A fitted model's guesses for materials that may not exist

ML-HSE06 with spin–orbit coupling predicts that the Al0.5Ga0.5As/Hg0.125Cd0.875S0.4375Se0.5625 interface on GaAs(001) (remark: this method failed a lab check) has a valence band offset of Al0.5Ga0.5As with respect to Hg0.125Cd0.875S0.4375Se0.5625 of 0.54 eV.

ML-HSE06 with spin–orbit coupling predicts that the In0.3125Ga0.6875As/In0.3125Ga0.6875As0.5625Sb0.4375 interface on GaAs(001) (remark: this method failed a lab check) has a valence band offset of In0.3125Ga0.6875As with respect to In0.3125Ga0.6875As0.5625Sb0.4375 of -0.60 eV.

ML-HSE06 with spin–orbit coupling gives the In0.1875Al0.1875Ga0.625As/Al0.25Ga0.75As0.875P0.125 interface on GaP(001) (remark: this method failed a lab check) a valence band offset of In0.1875Al0.1875Ga0.625As with respect to Al0.25Ga0.75As0.875P0.125 of 0.20 eV.

ML-HSE06 with spin–orbit coupling gives the Hg0.1875Zn0.8125Se/Zn0.875Mg0.125Se interface on GaP(001) (remark: this method failed a lab check) a valence band offset of Hg0.1875Zn0.8125Se with respect to Zn0.875Mg0.125Se of 0.31 eV.

ML-HSE06 with spin–orbit coupling gives the Hg0.25Mg0.75S/Al0.875Ga0.125As interface on InP(110) (remark: this method failed a lab check) a valence band offset of Hg0.25Mg0.75S with respect to Al0.875Ga0.125As of -1.45 eV.

ML-HSE06 with spin–orbit coupling gives the Al0.5Ga0.5Sb/AlAs0.5Sb0.5 interface on InAs0.8125Sb0.1875(001) (remark: this method failed a lab check) a valence band offset of Al0.5Ga0.5Sb with respect to AlAs0.5Sb0.5 of 0.33 eV.

ML-HSE06 with spin–orbit coupling predicts that the GaAs/GaP0.375Sb0.625 interface on InP(001) (remark: this method failed a lab check) has a valence band offset of GaAs with respect to GaP0.375Sb0.625 of -0.21 eV.

ML-HSE06 with spin–orbit coupling gives the In0.0625Ga0.9375As/GaAs0.0625P0.9375 interface on Ge(110) (remark: this method failed a lab check) a valence band offset of In0.0625Ga0.9375As with respect to GaAs0.0625P0.9375 of 0.34 eV.

ML-HSE06 with spin–orbit coupling predicts that Ge/CdS on GaAs(001) (remark: this method failed a lab check) has a valence band offset of Ge with respect to CdS of 1.83 eV.

ML-HSE06 with spin–orbit coupling predicts that the GaAs/InAs interface on GaAs(001) (remark: this method failed a lab check) has a valence band offset of GaAs with respect to InAs of -0.35 eV.

ML-HSE06 with spin–orbit coupling gives the MgS/Al0.0625Ga0.9375As0.6875P0.3125 interface on GaAs(001) (remark: this method failed a lab check) a valence band offset of MgS with respect to Al0.0625Ga0.9375As0.6875P0.3125 of -2.34 eV.

ML-HSE06 with spin–orbit coupling predicts that the AlAs0.8125Sb0.1875/MgSe interface on ZnS0.4375Te0.5625(001) (remark: this method failed a lab check) has a valence band offset of AlAs0.8125Sb0.1875 with respect to MgSe of 1.81 eV.

ML-HSE06 with spin–orbit coupling gives the In0.5Ga0.5As/In0.3125Al0.6875P interface on In0.0625Ga0.9375As(001) (remark: this method failed a lab check) a valence band offset of In0.5Ga0.5As with respect to In0.3125Al0.6875P of 0.92 eV.

ML-HSE06 with spin–orbit coupling gives In0.4375Ga0.5625P/Al0.5625Ga0.4375As0.6875P0.3125 on GaAs(001) (remark: this method failed a lab check) a valence band offset of In0.4375Ga0.5625P with respect to Al0.5625Ga0.4375As0.6875P0.3125 of -0.06 eV.

ML-HSE06 with spin–orbit coupling gives the GaSb/Zn0.8125Mg0.1875Se interface on InP(110) (remark: this method failed a lab check) a valence band offset of GaSb with respect to Zn0.8125Mg0.1875Se of 1.93 eV.

ML-HSE06 with spin–orbit coupling predicts that the MgS0.8125Se0.1875/Si0.125Ge0.875 interface on In0.625Al0.375P(001) (remark: this method failed a lab check) has a valence band offset of MgS0.8125Se0.1875 with respect to Si0.125Ge0.875 of -2.41 eV.

ML-HSE06 with spin–orbit coupling predicts that the Ge/GaAs0.4375P0.5625 interface on AlP0.6875Sb0.3125(001) (remark: this method failed a lab check) has a valence band offset of Ge with respect to GaAs0.4375P0.5625 of 0.69 eV.

ML-HSE06 with spin–orbit coupling predicts that the In0.1875Al0.8125As/In0.4375Ga0.5625P interface on GaAs(110) (remark: this method failed a lab check) has a valence band offset of In0.1875Al0.8125As with respect to In0.4375Ga0.5625P of 0.14 eV.

ML-HSE06 with spin–orbit coupling predicts that Hg0.625Zn0.375Te/CdS0.125Te0.875 on CdTe(001) (remark: this method failed a lab check) has a valence band offset of Hg0.625Zn0.375Te with respect to CdS0.125Te0.875 of 0.39 eV.

ML-HSE06 with spin–orbit coupling predicts that the In0.625Ga0.375As/In0.0625Al0.25Ga0.6875Sb interface on GaSb(001) (remark: this method failed a lab check) has a valence band offset of In0.625Ga0.375As with respect to In0.0625Al0.25Ga0.6875Sb of -0.36 eV.

ML-HSE06 with spin–orbit coupling gives the GaAs0.9375Sb0.0625/In0.0625Al0.9375As interface on Si0.75Ge0.25(001) (remark: this method failed a lab check) a valence band offset of GaAs0.9375Sb0.0625 with respect to In0.0625Al0.9375As of 0.63 eV.

ML-HSE06 with spin–orbit coupling predicts that the Al0.375Ga0.625As0.9375P0.0625/AlAs0.3125P0.6875 interface on GaAs(001) (remark: this method failed a lab check) has a valence band offset of Al0.375Ga0.625As0.9375P0.0625 with respect to AlAs0.3125P0.6875 of 0.56 eV.

ML-HSE06 with spin–orbit coupling gives the MgS/GaAs0.6875P0.3125 interface on GaAs(001) (remark: this method failed a lab check) a valence band offset of MgS with respect to GaAs0.6875P0.3125 of -2.33 eV.

ML-HSE06 with spin–orbit coupling predicts that the In0.375Ga0.625As/InAs0.1875P0.8125 interface on Al0.3125Ga0.6875As(001) (remark: this method failed a lab check) has a valence band offset of In0.375Ga0.625As with respect to InAs0.1875P0.8125 of 0.30 eV.

ML-HSE06 with spin–orbit coupling gives In0.5625Al0.125Ga0.3125As/Al0.625Ga0.375As0.375Sb0.625 on InP(001) (remark: this method failed a lab check) a valence band offset of In0.5625Al0.125Ga0.3125As with respect to Al0.625Ga0.375As0.375Sb0.625 of -0.34 eV.

ML-HSE06 with spin–orbit coupling gives the InAs0.9375P0.0625/In0.6875Al0.3125As interface on InAs(001) (remark: this method failed a lab check) a valence band offset of InAs0.9375P0.0625 with respect to In0.6875Al0.3125As of 0.05 eV.

ML-HSE06 with spin–orbit coupling gives the InAs0.75P0.0625Sb0.1875/CdS0.1875Se0.8125 interface on GaSb(001) (remark: this method failed a lab check) a valence band offset of InAs0.75P0.0625Sb0.1875 with respect to CdS0.1875Se0.8125 of 1.03 eV.

ML-HSE06 with spin–orbit coupling gives the Al0.125Ga0.875As0.875P0.125/InAs0.5P0.5 interface on CdTe(001) (remark: this method failed a lab check) a valence band offset of Al0.125Ga0.875As0.875P0.125 with respect to InAs0.5P0.5 of 0.33 eV.

ML-HSE06 with spin–orbit coupling gives In0.1875Al0.3125Ga0.5As0.375P0.625/Al0.125Ga0.875As on Si0.5Ge0.5(001) (remark: this method failed a lab check) a valence band offset of In0.1875Al0.3125Ga0.5As0.375P0.625 with respect to Al0.125Ga0.875As of -0.39 eV.

ML-HSE06 with spin–orbit coupling predicts that the Al0.25Ga0.75As/GaP interface on GaP(001) (remark: this method failed a lab check) has a valence band offset of Al0.25Ga0.75As with respect to GaP of 0.57 eV.

ML-HSE06 with spin–orbit coupling gives the MgSe0.1875Te0.8125/InSb interface on InP(001) (remark: this method failed a lab check) a valence band offset of MgSe0.1875Te0.8125 with respect to InSb of -1.74 eV.

ML-HSE06 with spin–orbit coupling predicts that the Al0.8125Ga0.1875P/Al0.6875Ga0.3125As0.4375Sb0.5625 interface on GaAs(001) (remark: this method failed a lab check) has a valence band offset of Al0.8125Ga0.1875P with respect to Al0.6875Ga0.3125As0.4375Sb0.5625 of -1.24 eV.